Predictions of a model fitted to DFT (not first-principles results).

| compound | method | remark | result |
|---|---|---|---|
| interface of PbTi0.25Zr0.75O3 with Pb0.5Ba0.5TiO3, pseudomorphic on LaScO3(001) | an ML model of a dielectric-dependent hybrid+SOC | this method failed a lab check | conduction band offset Ec(Ba0.5Pb0.5TiO3) − Ec(PbZr0.75Ti0.25O3) -0.76 eV |
| interface of Pb0.5Ba0.5TiO3 with Sr0.5Ca0.5Sn0.75Ge0.25O3, pseudomorphic on SrGeO3(001) | an ML model of a dielectric-dependent hybrid+SOC | this method failed a lab check | conduction band offset Ec(Sr0.5Ca0.5Sn0.75Ge0.25O3) − Ec(Ba0.5Pb0.5TiO3) 0.69 eV |
| interface of AgNbO3 with SrSn0.25Hf0.75O3, pseudomorphic on Ba0.5Pb0.5TiO3(001) | an ML model of a dielectric-dependent hybrid+SOC | this method failed a lab check | conduction band offset Ec(SrHf0.75Sn0.25O3) − Ec(AgNbO3) 3.22 eV |
| interface of SrTiO3 with Ba0.5Sr0.5Hf0.25Ti0.75O3, pseudomorphic on K0.5Ag0.5NbO3(001) | an ML model of a dielectric-dependent hybrid+SOC | this method failed a lab check | conduction band offset Ec(Ba0.5Sr0.5Hf0.25Ti0.75O3) − Ec(SrTiO3) -0.08 eV |
| interface of PbTiO3 with BiGa0.5Al0.5O3, pseudomorphic on LaGaO3(001) | an ML model of a dielectric-dependent hybrid+SOC | this method failed a lab check | conduction band offset Ec(BiAl0.5Ga0.5O3) − Ec(PbTiO3) 0.24 eV |
| interface of β-Al1.25In0.5Ga0.25O3 with β-Al1.5In0.25Ga0.25O3, pseudomorphic on β-Al0.5In0.25Ga1.25O3(−201) | an ML model of a dielectric-dependent hybrid+SOC | this method failed a lab check | conduction band offset Ec(β-Al1.5In0.25Ga0.25O3) − Ec(β-Al1.25In0.5Ga0.25O3) 0.33 eV |
| interface of LaGaO3 with PbGe0.75Hf0.25O3, pseudomorphic on La0.5Y0.5ScO3(001) | an ML model of a dielectric-dependent hybrid+SOC | this method failed a lab check | conduction band offset Ec(PbHf0.25Ge0.75O3) − Ec(LaGaO3) -1.66 eV |
| interface of β-Al1.5In0.25Ga0.25O3 with β-AlGa0.75In0.25O3, pseudomorphic on β-Al1.5Ga0.5O3(−201) | an ML model of a dielectric-dependent hybrid+SOC | this method failed a lab check | conduction band offset Ec(β-AlIn0.25Ga0.75O3) − Ec(β-Al1.5In0.25Ga0.25O3) -0.38 eV |
| interface of β-In0.25Al0.75GaO3 with β-Al1.25In0.5Ga0.25O3, pseudomorphic on β-Al0.5Ga1.5O3(010) | an ML model of a dielectric-dependent hybrid+SOC | this method failed a lab check | conduction band offset Ec(β-Al1.25In0.5Ga0.25O3) − Ec(β-Al0.75In0.25GaO3) -0.16 eV |
| interface of β-Al0.5In0.25Ga1.25O3 with β-In0.5Al0.5GaO3, pseudomorphic on β-AlScO3(010) | an ML model of a dielectric-dependent hybrid+SOC | this method failed a lab check | conduction band offset Ec(β-Al0.5In0.5GaO3) − Ec(β-Al0.5In0.25Ga1.25O3) -0.37 eV |
| interface of β-Ga1.5Al0.5O3 with β-In0.25Al0.75GaO3, pseudomorphic on β-AlGaO3(001) | an ML model of a dielectric-dependent hybrid+SOC | this method failed a lab check | conduction band offset Ec(β-Al0.75In0.25GaO3) − Ec(β-Al0.5Ga1.5O3) -0.01 eV |
| interface of Bi0.5Y0.5InO3 with KNb0.5Ta0.5O3, pseudomorphic on KTa0.5Nb0.5O3(001) | an ML model of a dielectric-dependent hybrid+SOC | this method failed a lab check | conduction band offset Ec(KTa0.5Nb0.5O3) − Ec(Y0.5Bi0.5InO3) -1.69 eV |
| interface of SrGe0.25Sn0.75O3 with CaGe0.25Sn0.75O3, pseudomorphic on SrTiO3(001) | an ML model of a dielectric-dependent hybrid+SOC | this method failed a lab check | conduction band offset Ec(CaSn0.75Ge0.25O3) − Ec(SrSn0.75Ge0.25O3) 0.57 eV |
| Ba0.5Pb0.5ZrO3/Ba0.5Pb0.5SnO3 on LSAT(001) | an ML model of a dielectric-dependent hybrid+SOC | this method failed a lab check | conduction band offset Ec(Ba0.5Pb0.5SnO3) − Ec(Ba0.5Pb0.5ZrO3) -1.32 eV |
| interface of NaSb0.25Ta0.75O3 with Pb0.5Ba0.5TiO3, pseudomorphic on KTa0.75Sb0.25O3(001) | an ML model of a dielectric-dependent hybrid+SOC | this method failed a lab check | conduction band offset Ec(Ba0.5Pb0.5TiO3) − Ec(NaTa0.75Sb0.25O3) -0.56 eV |
| KTaO3/Ba0.5Ca0.5Sn0.25Ge0.75O3 on AgTa0.25Nb0.75O3(001) | an ML model of a dielectric-dependent hybrid+SOC | this method failed a lab check | conduction band offset Ec(Ba0.5Ca0.5Sn0.25Ge0.75O3) − Ec(KTaO3) -0.98 eV |
| interface of LaScO3 with BiIn0.25Ga0.75O3, pseudomorphic on Ba0.5Sr0.5Zr0.75Hf0.25O3(001) | an ML model of a dielectric-dependent hybrid+SOC | this method failed a lab check | conduction band offset Ec(BiGa0.75In0.25O3) − Ec(LaScO3) -2.15 eV |
| interface of BiInO3 with LaIn0.5Ga0.5O3, pseudomorphic on GdScO3(001) | an ML model of a dielectric-dependent hybrid+SOC | this method failed a lab check | conduction band offset Ec(LaGa0.5In0.5O3) − Ec(BiInO3) 0.94 eV |
| interface of β-Ga1.25Al0.75O3 with β-Ga0.5Al1.5O3, pseudomorphic on β-In0.25Ga1.75O3(001) | an ML model of a dielectric-dependent hybrid+SOC | this method failed a lab check | conduction band offset Ec(β-Al1.5Ga0.5O3) − Ec(β-Al0.75Ga1.25O3) 0.61 eV |
| LaGa0.25Y0.75O3/BaZr0.75Sn0.25O3 on PbTiO3(001) | an ML model of a dielectric-dependent hybrid+SOC | this method failed a lab check | conduction band offset Ec(BaZr0.75Sn0.25O3) − Ec(LaGa0.25Y0.75O3) -1.28 eV |
| interface of Ca0.5Ba0.5HfO3 with Ba0.5Pb0.5Sn0.5Ti0.5O3, pseudomorphic on Ba0.5Sr0.5Hf0.5Sn0.5O3(001) | an ML model of a dielectric-dependent hybrid+SOC | this method failed a lab check | conduction band offset Ec(Ba0.5Pb0.5Sn0.5Ti0.5O3) − Ec(Ba0.5Ca0.5HfO3) -1.31 eV |
| interface of PbTiO3 with LaGaO3, pseudomorphic on LSAT(001) | an ML model of a dielectric-dependent hybrid+SOC | this method failed a lab check | conduction band offset Ec(LaGaO3) − Ec(PbTiO3) 2.15 eV |
| interface of PbSnO3 with AgTaO3, pseudomorphic on LaScO3(001) | an ML model of a dielectric-dependent hybrid+SOC | this method failed a lab check | conduction band offset Ec(AgTaO3) − Ec(PbSnO3) 0.20 eV |
| interface of PbHfO3 with CaHfO3, pseudomorphic on BaSnO3(001) | an ML model of a dielectric-dependent hybrid+SOC | this method failed a lab check | conduction band offset Ec(CaHfO3) − Ec(PbHfO3) 2.00 eV |
| interface of CaZrO3 with KNb0.25Ta0.75O3, pseudomorphic on BaTiO3(001) | an ML model of a dielectric-dependent hybrid+SOC | this method failed a lab check | conduction band offset Ec(KTa0.75Nb0.25O3) − Ec(CaZrO3) -2.41 eV |
| interface of β-Ga1.75Al0.25O3 with β-InGaSe3, pseudomorphic on β-Ga2O3(010) | an ML model of a dielectric-dependent hybrid+SOC | this method failed a lab check | conduction band offset Ec(β-InGaSe3) − Ec(β-Al0.25Ga1.75O3) -1.09 eV |
| interface of SrSn0.25Zr0.75O3 with KNb0.75Ta0.25O3, pseudomorphic on Ba0.5Pb0.5TiO3(001) | an ML model of a dielectric-dependent hybrid+SOC | this method failed a lab check | conduction band offset Ec(KTa0.25Nb0.75O3) − Ec(SrZr0.75Sn0.25O3) -2.93 eV |
| β-Al0.25In0.5Ga1.25O3/β-Al1.25Ga0.75O3 on β-In0.25Ga1.75O3(010) | an ML model of a dielectric-dependent hybrid+SOC | this method failed a lab check | conduction band offset Ec(β-Al1.25Ga0.75O3) − Ec(β-Al0.25In0.5Ga1.25O3) 1.43 eV |
| interface of CaZrO3 with BiIn0.5Ga0.5O3, pseudomorphic on Ba0.5Sr0.5TiO3(001) | an ML model of a dielectric-dependent hybrid+SOC | this method failed a lab check | conduction band offset Ec(BiGa0.5In0.5O3) − Ec(CaZrO3) -1.43 eV |
| β-Ga2O3/β-Al0.75In0.5Ga0.75O3 on β-Al1.25In0.25Ga0.5O3(001) | an ML model of a dielectric-dependent hybrid+SOC | this method failed a lab check | conduction band offset Ec(β-Al0.75In0.5Ga0.75O3) − Ec(β-Ga2O3) 0.01 eV |
| PbTiO3/KNbO3 on K0.5Na0.5Nb0.5Sb0.5O3(001) | an ML model of a dielectric-dependent hybrid+SOC | this method failed a lab check | conduction band offset Ec(KNbO3) − Ec(PbTiO3) -0.52 eV |
| interface of LaScO3 with K0.5Ag0.5Ta0.25Sb0.75O3, pseudomorphic on La0.5Bi0.5LuO3(001) | an ML model of a dielectric-dependent hybrid+SOC | this method failed a lab check | conduction band offset Ec(K0.5Ag0.5Ta0.25Sb0.75O3) − Ec(LaScO3) -3.71 eV |